{"compound": "Ba5Sr2AlZn3In6", "space_group": "P-4m2", "method": "ML-DFT-r2SCAN", "G [GPa]": 15.2}
{"compound": "potassium disulfide", "space_group": "P4_2/mnm", "system": "(101) surface", "method": "ML-DFT-r2SCAN", "ionization potential [eV]": 3.25}
{"compound": "Hf4Sc6Nb3In3", "space_group": "C2/m", "method": "ML-DFT-r2SCAN", "bulk elastic modulus [GPa]": 89}
{"compound": "Li2PdF6", "space_group": "P321", "method": "ML-DFT-r2SCAN", "remark": "without LO-TO splitting", "top zone-centre optical mode [cm⁻¹]": 623}